Estimates for ideal, clean interfaces

Formula	Functional	Remark	Work of separation [J/m²]
P63/mmc Re(0001) on I4/mcm CuAl2(110)	ML-estimated r²SCAN+rVV10	-	4.51
orthorhombic Ca$_{2}$SnO$_{4}$(101)/rhombohedral NaTlO$_{2}$(10-14)	ML-estimated r²SCAN+rVV10	-	0.87
hexagonal Zn(10-10)/tetragonal LuVO$_{4}$(100)	ML-estimated r²SCAN+rVV10	this method failed a lab check: work of separation	0.51
CsCl-type NdCd(100)/cubic BeS(100)	ML-estimated r²SCAN+rVV10	this method failed a lab check: work of separation	2.01
orthorhombic Co$_{2}$Si(001)/cubic PdCu$_{3}$(100)	ML-estimated r²SCAN+rVV10	-	3.49
orthorhombic PdSi(111)/trigonal Pr$_{2}$O$_{3}$(0001)	ML-estimated r²SCAN+rVV10	this method failed a lab check: work of separation	1.37
B20 PdGa(110)/orthorhombic Pb$_{3}$O$_{4}$(100)	ML-estimated r²SCAN+rVV10	this method failed a lab check: work of separation	1.47
interface between Cu$_{3}$Au(111) and YAlO$_{3}$(001)	ML-estimated r²SCAN+rVV10	this method failed a lab check: a work of adhesion's change between two substrates	1.06
wurtz-kesterite Ag$_{2}$ZnSiS$_{4}$(010)/orthorhombic Ag$_{3}$AsS$_{4}$(010)	ML-estimated r²SCAN+rVV10	-	0.71
bcc W(111)/rutile IrO$_{2}$(100)	ML-estimated r²SCAN+rVV10	-	4.36
rhombohedral KNdTe$_{2}$(0001)/tetragonal BiOI(001)	ML-estimated r²SCAN+rVV10	-	0.29
Cu(111) on Al2SiO5(001) (andalusite structure)	ML-estimated r²SCAN+rVV10	this method failed a lab check: a work of adhesion's change between two substrates	0.79